Estimated by a model fitted to DFT

According to ML-predicted r2SCAN+rVV10, Pm-3m TmIn3(111) on Fd-3m C(111) (remark: this method failed a lab check: work of separation) has a separation work of 3.95 J m⁻².
At the ML-predicted r2SCAN+rVV10 level, a hexagonal tungsten mononitride (10-12)/tetragonal BST50 (110) [perovskite (100)] stack (remark: this method failed a lab check: work of separation) shows a separation work of 3.12 J m⁻².
According to ML-predicted r2SCAN+rVV10, a rhombohedral Bi<sub>3</sub>Se<sub>4</sub> (0001)/NaCl-type terbium monotelluride (100) stack has a separation work of 0.77 J m⁻².
According to ML-predicted r2SCAN+rVV10, an orthorhombic strontium pyrotantalate (010)/orthorhombic antimony trisulfide (100) stack has a separation work of 0.43 J m⁻².
At the ML-predicted r2SCAN+rVV10 level, a rhombohedral KNdS<sub>2</sub> (0001)/orthorhombic Ba<sub>2</sub>ZnSb<sub>2</sub> (010) stack shows a separation work of 0.33 J m⁻².
According to ML-predicted r2SCAN+rVV10, a FeB-type zirconium monogermanide (110)/NaCl-type thorium monoselenide (100) stack has a separation work of 1.56 J m⁻².
According to ML-predicted r2SCAN+rVV10, a β′-TaRu (101)/tetragonal zirconium trialuminide (101) stack has a separation work of 3.64 J m⁻².
According to ML-predicted r2SCAN+rVV10, a cubic LuRh<sub>2</sub> (111)/trigonal MgBe<sub>2</sub>N<sub>2</sub> (0001) stack (remark: this method failed a lab check: work of separation) has a separation work of 1.93 J m⁻².
At the ML-predicted r2SCAN+rVV10 level, an orthorhombic zirconium digermanide (021)/rhombohedral RbSmSe<sub>2</sub> (0001) stack (remark: this method failed a lab check: work of separation) shows a separation work of 0.35 J m⁻².
At the ML-predicted r2SCAN+rVV10 level, a cubic holmium monotelluride (100)/orthorhombic Ru<sub>5</sub>Si<sub>3</sub> (010) stack shows a separation work of 2.22 J m⁻².
According to ML-predicted r2SCAN+rVV10, divanadium carbide (110) with a lithium (110) overlayer (remark: this method has passed no lab check, and failed one on pairs that react) has an ideal work of separation (W<sub>sep</sub>) of 2.24 J m⁻².
At the ML-predicted r2SCAN+rVV10 level, a bcc niobium (100)/cubic indium phosphide (110) stack (remark: this method failed a lab check: work of separation) shows a separation work of 3.4 J m⁻².
At the ML-predicted r2SCAN+rVV10 level, B-terminated vanadium diboride (0001) with an iron (110) overlayer (remark: this method has passed no lab check, and failed one on pairs that react) shows an ideal work of separation (W<sub>sep</sub>) of 5.06 J m⁻².
According to ML-predicted r2SCAN+rVV10, an orthorhombic strontium hafnate (010)/cubic sodium bromide (100) stack has a separation work of 1.02 J m⁻².
At the ML-predicted r2SCAN+rVV10 level, a hexagonal zinc (0001)/palmierite-type strontium orthovanadate (0001) stack (remark: this method failed a lab check: work of separation) shows a separation work of 0.51 J m⁻².
According to ML-predicted r2SCAN+rVV10, P63/mmc Mg(0001) on Fm-3m Co2FeAl(100) has a separation work of 3.06 J m⁻².
According to ML-predicted r2SCAN+rVV10, N-terminated ditantalum nitride (11−21) with a nickel (001) overlayer (remark: this method has passed no lab check, and failed one on pairs that react) has an ideal work of separation (W<sub>sep</sub>) of 3.46 J m⁻².
According to ML-predicted r2SCAN+rVV10, a cubic YbHg (110)/orthorhombic Pd<sub>7</sub>Se<sub>4</sub> (010) stack has a separation work of 2.9 J m⁻².
At the ML-predicted r2SCAN+rVV10 level, a cubic calcium (110)/orthorhombic chromium monoboride (010) stack shows a separation work of 2.27 J m⁻².
According to ML-predicted r2SCAN+rVV10, a hexagonal niobium gallium carbide (0001)/cubic tantalum carbide (100) stack has a separation work of 3.92 J m⁻².
According to ML-predicted r2SCAN+rVV10, a cubic PmPo (100)/bcc molybdenum (110) stack has a separation work of 2.27 J m⁻².
According to ML-predicted r2SCAN+rVV10, Fm-3m ScB12(110) on I4/mmm Sr2ZnN2(001) (remark: this method failed a lab check: work of separation) has a separation work of 1.81 J m⁻².
At the ML-predicted r2SCAN+rVV10 level, an orthorhombic RbO (001)/rhombohedral barium hexafluorostannate (01-12) stack shows a separation work of 0.44 J m⁻².
According to ML-predicted r2SCAN+rVV10, a cubic niobium-germanium (110)/trigonal germanium dioxide (10-11) stack (remark: this method failed a lab check: work of separation) has a separation work of 3.23 J m⁻².
According to ML-predicted r2SCAN+rVV10, Pm-3m PrCd(100) on I-42d CuBSe2(101) (remark: this method failed a lab check: work of separation) has a separation work of 2.49 J m⁻².
According to ML-predicted r2SCAN+rVV10, F-43m CdTe(100) on P-3m1 ZrSe2(0001) has a separation work of 0.27 J m⁻².
At the ML-predicted r2SCAN+rVV10 level, a tetragonal zirconium trialuminide (101)/cubic sodium chloride (100) stack (remark: this method failed a lab check: work of separation) shows a separation work of 0.31 J m⁻².
According to ML-predicted r2SCAN+rVV10, a monoclinic tantalum triselenide (001)/tetragonal CuAu (101) stack has a separation work of 1.03 J m⁻².
At the ML-predicted r2SCAN+rVV10 level, a cubic barium magnesium tungstate (100)/cubic cesium auride (110) stack shows a separation work of 0.73 J m⁻².
At the ML-predicted r2SCAN+rVV10 level, a fcc platinum (111)/cuprite cuprous oxide (110) stack (remark: this method failed a lab check: work of separation) shows a separation work of 2.28 J m⁻².
At the ML-predicted r2SCAN+rVV10 level, a hexagonal thallium indium disulfide (0001)/tetragonal bismuth oxychloride (001) stack shows a separation work of 0.22 J m⁻².
According to ML-predicted r2SCAN+rVV10, C2/m Ni3Sn4(100) on Pnma Sr2Si(001) (remark: this method failed a lab check: work of separation) has a separation work of 1.93 J m⁻².